Estimates for ideal, clean interfaces

Within ML-r²SCAN+rVV10, InSbS3(001) with a ZrSi2(010) overlayer (remark: this method failed a lab check: work of separation) is found to have a work of separation of 2.01 J/m².